Estimated by a model fitted to DFT

Within estimated r2SCAN+rVV10, the NdSF(001)/BaMoO₄(001) interface is found to have an ideal work of separation of 1.02 J/m2.
the KTbS₂(10-14)/LiF(100) interface was studied in estimated r2SCAN+rVV10, where its ideal work of separation equals 0.31 J/m2.
Within estimated r2SCAN+rVV10, the MnPt(110)/Pr₂O₂Te(103) interface (remark: this method failed a lab check: work of separation) is found to have an ideal work of separation of 1.55 J/m2.
the PtSi(100)/Mo₂C(101) interface was studied in estimated r2SCAN+rVV10, where its ideal work of separation equals 4.06 J/m2.
Within estimated r2SCAN+rVV10, the ScB₂(11-20)/NiB(010) interface is found to have an ideal work of separation of 3.81 J/m2.
the CrB₄(101)/AlGaAs₂(001) [zincblende (100)] interface was studied in estimated r2SCAN+rVV10 (remark: this method failed a lab check: work of separation), where its ideal work of separation equals 1.67 J/m2.
the Ir(100)/InSb(110) interface was studied in estimated r2SCAN+rVV10 (remark: this method failed a lab check: work of separation), where its ideal work of separation equals 3.1 J/m2.
Within estimated r2SCAN+rVV10, the YPt₃(111)/Y₂C(0001) interface is found to have an ideal work of separation of 3.53 J/m2.
the ErAuSn(110)/CuInSe₂(110) interface was studied in estimated r2SCAN+rVV10, where its ideal work of separation equals 1.48 J/m2.
the ZrTe(10-11)/PdSi(011) interface was studied in estimated r2SCAN+rVV10, where its ideal work of separation equals 2.43 J/m2.
Within estimated r2SCAN+rVV10, the Ni₂Si(100)/Nb(110) interface is found to have an ideal work of separation of 4.18 J/m2.
P63mc InN(10-10) on F-43m BAs(110) was studied in estimated r2SCAN+rVV10, where its ideal work of separation equals 1.52 J/m2.
the ZrN(100)/Ni(111) interface was studied in estimated r2SCAN+rVV10, where its ideal work of separation equals 3.02 J/m2.
NiAl(110) on Ga2O3(11−20) (corundum structure) was studied in estimated r2SCAN+rVV10 (remark: this method failed a lab check: a work of adhesion's change between two substrates), where its ideal work of separation equals 1.61 J/m2.
P63/mmc PtSb(10-10) on I4/mcm Zr2Ni(101) was studied in estimated r2SCAN+rVV10, where its ideal work of separation equals 3.1 J/m2.
Within estimated r2SCAN+rVV10, LiCl(110) (rock salt type) covered by Cu(001) (remark: this method failed a lab check: a work of adhesion's change between two substrates) is found to have an ideal work of separation of 0.56 J/m2.